Provenance: each value below was estimated by a machine-learned model emulating the named method, and none was calculated or measured. Some random noise has been added.

Surrogate HSE puts the binding energy (positive if they attract) (between neutral defects) for a complex of Y replacing In and S replacing P in InP at about 0.7 eV.
For the binding energy for neutral defects (isolated defects minus complex) for Vac_Si-Cd_Si in β-Si3N4, the surrogate HSE value is about 4.00 eV.
Entry for the nitrogen–yttrium complex (N(As)–Y(In)) in CuAu-I ordered In0.5Ga0.5As (No. 115, modeled as an ordered alloy): surrogate HSE E_b (neutral pair from neutral constituents, energy released on pairing) = about 1.0 eV.
Modelling MoS2 monolayer containing an added Mn atom on top of the layer and one Nb atom in place of a host Mo atom as nearest neighbours (remark: all defects neutral) with surrogate HSE, one finds that the defect-defect binding energy is 2.01 eV.
At the surrogate HSE level, the binding energy of the complex (energy released on pairing) for neutral pair from neutral constituents for hafnium replacing cadmium complexed with chlorine replacing tellurium (HfCd–ClTe) in CdTe is about 0.3 eV.
Within surrogate HSE, the pairing energy (energy released on pairing) for neutral defects for silicon replacing boron complexed with gallium replacing boron in zinc-blende BN comes to 0.7 eV.
The table lists the surrogate HSE E$_b$ for neutral defects (positive if bound) for S on O's site next to interstitial Au in ZrSiO4 (I41/amd) as 0.82 eV.
The table lists the surrogate HSE binding energy (positive if they attract) (between neutral defects) for a defect pair of Cl incorporated on the O sublattice and a vanadium interstitial in monoclinic zirconia as -0.53 eV.
The value we adopt for the surrogate HSE binding energy E$_{b}$ (neutral pair from neutral constituents, energy cost of separating the pair) of a complex of a N dopant on an O site and Ru in an interstitial position (N$_{\mathrm{O}}$–Ru$_{\mathrm{i}}$) in ceria (CeO$_{2}$) is 2.7 eV.
The table lists the surrogate HSE binding energy E_b for neutral defects (> 0 is attractive) for a Ni-on-Hf substitution paired with a Sr-on-Hf substitution (Ni_Hf–Sr_Hf) in zircon-type HfSiO₄ as about 0.06 eV.
